# Surrogate-model predictions for known or invented materials (not simulated directly)

| formula | symmetry | theory | remark | result |
|---|---|---|---|---|
| Al1 Ge1 Ni1 | F-43m | ML-r2SCAN+rVV10 | - | formation enthalpy -0.4 eV/atom |
| MgSSe (Se fraction 0.125)/AlAsP (P fraction 0.5) interface, pseudomorphic on InP(110) | - | ML-HSE06 + SOC | this method failed a lab check | VBO (MgS0.875Se0.125 − AlAs0.5P0.5) -1.8 eV |
| Ca2 Sr1 Zn2 | P4/mbm | ML-r2SCAN | - | predicted bandgap 0.0 eV |
| OsRu/amorphous Al2O3 interface, with 7 interfacial O atoms per nm² | - | ML-r2SCAN | a learned potential made the glass; this method failed a lab check | effective work function 6.0 eV |